A fitted model's guesses for possibly hypothetical materials:

Ca2LaSi9Zn12 [I-42m, tetragonal] / ML-r2SCAN / predicted E_g 0.00 eV
AcPt2Zn4 [P42/mnm, tetragonal] / ML-r2SCAN / predicted E_g 0.00 eV